Calculated results with some random noise added

HfO2 (Pca21), Ti on Hf's site next to Y on Hf's site by approximate DFT-HSE06 → ε(1−/2−) − Ev 4.08 eV